CuKMoO26Si11 (#87); ML-HSE; predicted band gap E_g 2.80 eV
ScMg2O2(PO4) (Cmcm); ML-GW (G0W0@r2SCAN); predicted band gap E_g 7.79 eV
Rb4Pr2ZrGa2Se12 (P-1); ML-HSE (remark: 4f levels left out); predicted band gap E_g 2.10 eV
AlCs2NaP2 (#72); ML-GW (G0W0@r2SCAN); predicted band gap E_g 2.67 eV
BaInKO6W (#216); ML-HSE; predicted band gap E_g 4.71 eV
ScAlP (P-62m); ML-HSE; predicted band gap E_g 0.00 eV
V3GeSe6 (P63/mcm); ML-HSE; predicted band gap E_g 0.00 eV
Be3Ge2SiAs6 (Pna21); ML-HSE; predicted band gap E_g 1.24 eV
Cs3InF6 (I4/mmm); ML-HSE; predicted band gap E_g 7.01 eV
KNa3Au2Sb2 (Pm); ML-HSE; predicted band gap E_g 0.78 eV
CuPPd2Te4 (#82); ML-QSGW; predicted band gap E_g 0.19 eV
FH3INSn (#1); ML-HSE; predicted band gap E_g 3.47 eV